1. Ta2C on InAlP2(001): ML-r2SCAN interface energy 0.89 J/m²
2. monoclinic InAl₂N₃ (space group Cm), point defect In_Al, under the most favorable growth conditions for the defect: ML-r²SCAN with HSE06 band edges (remark: further charges may be stable) formation energy with Fermi level in mid gap 0.47 eV
3. Na3Bi2NbV2Se12 (space group Cc), (110) surface: ML-r2SCAN surface energy 0.16 J/m²
4. tetragonal VMo₅Cr₄ (space group P4/mmm), (104)-oriented surface: ML-r2SCAN surface energy 2.97 J/m²
5. In₀.₁₈₇₅Ga₀.₈₁₂₅As₀.₂₅P₀.₅₆₂₅Sb₀.₁₈₇₅/In₀.₄₃₇₅Al₀.₄₃₇₅Ga₀.₁₂₅As interface, pseudomorphic on In₀.₁₂₅Ga₀.₈₇₅As(001): ML-HSE06 with spin–orbit coupling (remark: this method failed a lab check) hole barrier from the first layer into the second 0.17 eV
6. cubic Dy₂Sn₂O₇ (space group Fd-3m): ML-HSE06 (remark: 4f levels left out) predicted band gap 4.58 eV
7. tetragonal CaAu₂BiP (space group P4/nmm), (001)-oriented surface: ML-r²SCAN+rVV10 work function 4.41 eV
8. monoclinic Cs₃La₂PuS₆ (space group C2/m), (010)-oriented surface, from the bulk band edges: ML-r²SCAN+rVV10 ionization energy 3.31 eV
9. amorphous Hf67Ti15Nb11Ta7 oxide: ML-r2SCAN (remark: a learned potential made the glass) static dielectric constant 20.7
10. rhombohedral Mg₅Mn₂ (space group R-3m), (0001)-oriented surface: ML-r2SCAN work function 3.62 eV
11. tetragonal Sc₂CuAg (space group P4/mmm): ML-PBEsol shear modulus 38.2 GPa
12. amorphous Ga0.7Sn0.3O2 on InSb: ML-r²SCAN with hybrid band edges (remark: a learned potential made the glass; this method failed a lab check) electron barrier 0.61 eV
13. orthorhombic BaSr₂Ge (space group Cmcm), (001)-oriented surface: ML-r2SCAN surface energy 0.43 J/m²
14. Pt₃Sn(111)/YAlO₃(100) (orthorhombic perovskite structure) stack: ML-r²SCAN+rVV10 with HSE06 band edges electron barrier 3.87 eV
15. YSe(100) (Fm-3m)/BaTiO₃(100) (P4mm) stack: ML-r²SCAN+rVV10 with HSE06 band edges (remark: this method failed a lab check) electron barrier 0.03 eV
16. triclinic Zn₃Sb₄(AsO₄)₆ (space group P-1), (001)-oriented surface, from the bulk band edges: ML-r²SCAN+U ionization energy 6.59 eV
17. orthorhombic NaAgGeO₃ (space group P2₁2₁2₁): ML-r2SCAN (remark: without LO-TO splitting) highest zone-center phonon 830 cm⁻¹
18. monoclinic BaSrSiO₄ (space group P2₁/c), point defect V_O: ML-DD-RSH-CAM (remark: further charges may be stable) transition level above valence band (0/-1) 7.51 eV
19. amorphous La53Al47 oxide: ML-r2SCAN (remark: a learned potential made the glass) static dielectric constant 17.7
20. tetragonal Cd₄TeSeS₂ (space group I-42m), point defect F_Te: ML-HSE06 (remark: further charges may be stable) transition level above valence band (+1/0) 1.60 eV
21. orthorhombic TeSO (space group Pbca): ML-r²SCAN+rVV10 formation energy -0.48 eV per atom
22. orthorhombic TmCuS₂ (space group Pnma): ML-r2SCAN static dielectric constant 14.2
23. Nb3Sn on AlSb(001): ML-r2SCAN interface energy 0.82 J/m²
24. InAlSnF6 (space group Cm), (22-1) surface: ML-r²SCAN+rVV10 ionization energy 6.07 eV
25. tetragonal Zr₂NbZn₂ (space group P4/mbm), (221)-oriented surface: ML-r2SCAN work function 3.92 eV
26. Y6Al2Ge16Au (space group P4/mmm): ML-r2SCAN bulk modulus 80 GPa
27. Nb (space group Im-3m), dilute S solute: ML-r2SCAN heat of solution from its element -0.95 eV
28. triclinic SnTe₂F₆ (space group P-1), (1-10)-oriented surface: ML-r²SCAN+rVV10 surface energy 0.22 J/m²
29. 1L SnS₂ in contact with Bi(01-12): ML-r²SCAN+rVV10 unrelaxed work of separation 0.34 J/m²
30. OS6Cl3 (space group R-3c), at 300 K: ML-r²SCAN+rVV10 isotopically pure lattice thermal conductivity 0.71 W/(m K)
31. film of BaF₂(111) (Fm-3m) on AgBr(100) (Fm-3m): ML-r²SCAN+rVV10 with HSE06 band edges valence offset (film less substrate) -3.64 eV
32. Co5GaB2 (space group Immm): ML-r2SCAN predicted band gap 0.00 eV